Estimates from a network trained on simulations (not simulated directly).

We ran ML-r²SCAN on WCoPdPt in I-4m2 and found that its elastic constant (C66) is 180.1 GPa.
We ran ML-r²SCAN on the (10-10) surface of Mg2CdTe3 in P-3m1 and found that its estimated gap at face is 0.61 eV.
When LaSnTlBr6 in No. 156 is calculated with ML-r2SCAN+rVV10, the estimated band gap with spin-orbit coupling is 2.99 eV.
When U3Ca4BaO14 in No. 64 is calculated with ML-HSE, the estimated least direct gap is 4.02 eV.